Machine-learning estimates, not calculations

Cu2O (space group Pn-3m), Al on Cu's site next to C on O's site | ML-estimated HSE06 (remark: shallow levels aren't counted) | (+1/0) charge transition level above the VBM 0.75 eV
zincblende indium(III) phosphide, Te interstitial migration, doubly positive | ML-r2SCAN | migration barrier 1.23 eV
HZO (space group Pc, monoclinic), Sr–Sb defect pair (Sr_Hf–Sb_Hf), chemically ordered alloy | ML-estimated HSE06 | complex binding energy (isolated defects minus complex) for Fermi level at the host's own trapped hole's level -0.09 eV
α-aluminium oxide (space group R-3c, rhombohedral), Be–Zn defect pair (Be_i–Zn_Al) | ML-HSE06 | complex binding energy (isolated defects minus complex) for Zn_Al[-1] + Be_i[0] ⇌ (Zn_Al-Be_i)[-1] 0.4 eV
diamond-cubic Ge (space group Fd-3m), In on Ge's site next to Zn on Ge's site | ML-HSE06 | complex binding energy (isolated defects minus complex) for In_Ge[-1] + Zn_Ge[-2] + h⁺ ⇌ (In_Ge-Zn_Ge)[-2] -0.27 eV
diamond cubic Si (space group Fd-3m), Pt on Si's site next to interstitial vanadium (V, which isn't a vacancy) | estimated HSE06 | complex binding energy (isolated defects minus complex) for Pt_Si[-1] + vanadium_i[+1] ⇌ (Pt_Si-vanadium_i)[0] 1.47 eV
CdTe (space group F-43m), Ru migration by the interstitial mechanism, zinc-blende, charge +2 | ML-r2SCAN | migration barrier 0.84 eV
ZnS (space group F-43m), Ge migration by the interstitial mechanism, zinc-blende, charge +1 | ML-predicted HSE06 | migration barrier 0.79 eV
rutile titania, S–Hf defect pair (S_O–Hf_Ti) | ML-estimated HSE06 (remark: shallow levels aren't counted) | (+8/+6) charge transition level above the VBM 0.61 eV
zinc-blende SiGe (space group F-43m), Ta on Si's site next to interstitial Cr, an ordered alloy | surrogate HSE06 | complex binding energy (isolated defects minus complex) for Ta_Si[+1] + Cr_i[+1] ⇌ (Ta_Si-Cr_i)[+2] 0.2 eV
4H-silicon carbide (space group P6_3mc, hexagonal), N–B defect pair (N_i–B_C) | ML-HSE06 | complex binding energy (isolated defects minus complex) for B_C[0] + N_i[+1] ⇌ (B_C-N_i)[+1] 2.57 eV
ferroelectric orthorhombic hafnium dioxide, F–Y defect pair (F_i–Y_Hf) | ML-HSE06 | complex binding energy (isolated defects minus complex) for Y_Hf[-1] + F_i[+1] ⇌ (Y_Hf-F_i)[0] 0.88 eV
wurtzite zinc(II) oxide, N–Cd defect pair (N_i–Cd_Zn) | ML-estimated HSE06 (remark: shallow levels aren't counted) | (+1/0) charge transition level below the CBM 1.41 eV
c-boron arsenide, Si–K defect pair (Si_As–K_B) | estimated HSE06 | complex binding energy (isolated defects minus complex) for neutral pair from neutral constituents 0.96 eV
c-boron nitride, Ge–F defect pair (Ge_B–F_N) | ML-estimated HSE06 | complex binding energy (isolated defects minus complex) for F_N[+2] + Ge_B[+1] ⇌ (F_N-Ge_B)[+3] -1.59 eV
rutile stannic oxide, vanadium interstitial migration, net charge +5 | ML-estimated r2SCAN | migration barrier 0.67 eV
2H-tungsten disulphide, K–N defect pair (K_i–N_S) | surrogate HSE06 | complex binding energy (isolated defects minus complex) for N_S[-1] + K_i[+1] ⇌ (N_S-K_i)[0] 0.75 eV
β-gallia (space group C2/m, monoclinic), P–Fe defect pair (P_Ga–Fe_Ga) | ML-predicted HSE06 | complex binding energy (isolated defects minus complex) for Fe_Ga[0] + P_Ga[+2] ⇌ (Fe_Ga-P_Ga)[+2] 0.07 eV
wurtzite aluminum nitride (space group P6_3mc, hexagonal), Si–C defect pair (Si_N–C_N) | surrogate HSE06 (remark: shallow levels aren't counted) | (+3/+2) charge transition level above the VBM 0.84 eV
cubic diamond (carbon), Li–Pd defect pair (Li_i–Pd_C) | estimated HSE06 (remark: shallow levels aren't counted) | (+1/0) charge transition level above the VBM 1.66 eV
IGZO (space group P2/m, monoclinic), vacancy–Re defect pair (V_Zn–Re_Zn), chemically ordered alloy | ML-HSE06 | complex binding energy (isolated defects minus complex) for Re_Zn[+3] + V_Zn[0] ⇌ (Re_Zn-V_Zn)[+3] 1.82 eV
rutile GeO2 (space group P42/mnm), F on O's site next to Ga on O's site | ML-predicted HSE06 | complex binding energy (isolated defects minus complex) for F_O[+1] + Ga_O[+5] ⇌ (F_O-Ga_O)[+6] -1.16 eV
rocksalt magnesia, V_O-mediated C_O diffusion, doubly positive | ML-r2SCAN | migration barrier 3.05 eV
rocksalt tantalum monocarbide, V_Ta-mediated Ni_Ta diffusion | ML-r2SCAN | migration barrier 4.04 eV
hexagonal gallium(III) nitride, N–Li defect pair (N_i–Li_Ga) | ML-estimated HSE06 | complex binding energy (isolated defects minus complex) for Li_Ga[0] + N_i[+2] ⇌ (Li_Ga-N_i)[+2] 3.71 eV
bixbyite indium sesquioxide, Ta interstitial migration, doubly positive | ML-r2SCAN | migration barrier 1.84 eV
3C-gallium(III) phosphide, Te–Mn defect pair (Te_P–Mn_Ga) | estimated HSE06 | complex binding energy (isolated defects minus complex) for Mn_Ga[-2] + Te_P[+1] ⇌ (Mn_Ga-Te_P)[-1] 1.17 eV
bulk 2H-tungsten diselenide, B interstitial migration, singly negative | ML-estimated r2SCAN | migration barrier 1.28 eV
La2O3 (space group P-3m1), Si migration by the vacancy mechanism, hexagonal, on O's site, paired with a vacancy of O, charge +2 | ML-estimated r2SCAN | migration barrier 1.62 eV
zinc telluride (space group F-43m, cubic), Zn–N defect pair (Zn_Te–N_Te) | estimated HSE06 | complex binding energy (isolated defects minus complex) for neutral pair from neutral constituents 2.81 eV
rhombohedral lithium tantalate, N interstitial migration, singly positive | ML-predicted r2SCAN | migration barrier 1.22 eV
ZrSiO4 (space group I41/amd), Ge on Zr's site next to Ta on Si's site | estimated HSE06 (remark: shallow levels aren't counted) | (-2/-3) charge transition level above the VBM 6.05 eV